Rough figures, taken from calculations and perturbed at random

zircon, ZrSiO4, nearest-neighbor pair of a N_O substitution and substitutional aluminum on the silicon sublattice; approximate HSE06 (remark: Al_Si–N_O(+4) has rearranged away from the named sites); (+4/+3) level measured from the valence band maximum 1.7 eV
β-Si3N4 (space group P63/m), O_i interstitial; approximate HSE06 (remark: the host may rearrange around O_i(-2)); transition level above valence band (0/-2) 2.3 eV
m-HfO2, Nb_Hf-Sn_Hf complex; approximate HSE06; thermodynamic charge transition level (+1/0) from the valence band 3.33 eV
2H-WSe2 (space group P63/mmc), Se vacancy paired with a V_W vacancy; approximate HSE06 (remark: a lower state of v_Se–v_W(-1) may be missing); transition level above valence band (0/-1) 0.47 eV
monoclinic ZrO2, Al_Zr-La_Zr complex; approximate HSE06 (remark: the host may rearrange around Al_Zr–La_Zr(0)); ε(0/-2) − E_V 1.58 eV
InGaZnO4 (space group P2/m), interstitial F atom and the Sn_In substitutional defect side by side, an ordered alloy; approximate HSE06 (remark: Sn_In–F_i(+2) can rearrange into a lower defect; Sn_In–F_i(+1) is lower with its parts further apart; the host may rearrange around Sn_In–F_i(+1); Sn_In–F_i can rearrange into a lower defect); location of ε(+2/+1) above the valence band edge -0.26 eV
silicon, Au on Si's site next to interstitial Fe; approximate HSE06 (remark: at or just beyond a band edge in HSE06); transition level above valence band (+2/+1) -0.36 eV
periclase (MgO), 1NN complex of Li substituting for Mg with the N-on-O substitution; approximate HSE06; transition level for -1/-2 relative to the VBM 3 eV
zinc-blende GaAs (space group F-43m), V_As defect adjacent to one Zn atom in place of a host Ga atom; approximate HSE06 (remark: the host may rearrange around Zn_Ga–v_As(-2)); transition level above valence band (0/-2) 0.16 eV
w-AlN, nearest-neighbour configuration of Ge on the Al sublattice and Zn substituting for Al; approximate HSE06; transition level above valence band (+1/0) -0.01 eV
cubic GaP, interstitial H; approximate HSE06; +1/-1 level, VBM-referenced 1.11 eV
zinc-blende SiGe (space group F-43m), P on Ge's site next to a vacancy of Ge, an ordered alloy; approximate HSE06 (remark: P_Ge–v_Ge(0) can rearrange into a lower defect; P_Ge–v_Ge(-1) can rearrange into a lower defect; the host may rearrange around P_Ge–v_Ge(-1); P_Ge–v_Ge can rearrange into a lower defect); energy of the 0/-1 transition above the valence band top 0.31 eV
β-Ga2O3, complex of Sn in place of one Ga atom and a vacant O site; approximate HSE06 (remark: at or just beyond a band edge in HSE06); transition level above valence band (+1/-1) 4.59 eV
hexagonal La2O3, V_O vacancy beside a F atom occupying an O site; approximate HSE06; +3/+2 ionization level above the VBM 3.5 eV
4H-SiC (space group P63mc), silicon vacancy; approximate HSE06 (remark: v_Si(-4) may not be converged; v_Si can rearrange into a lower defect); thermodynamic charge transition level (-3/-4) from the valence band 3.36 eV
cubic Y2O3, Zn replacing an Y atom; approximate HSE06 (remark: the host may rearrange around Zn_Y(+1); the host may rearrange around Zn_Y(+2)); (+2/+1) level measured from the valence band maximum -0.1 eV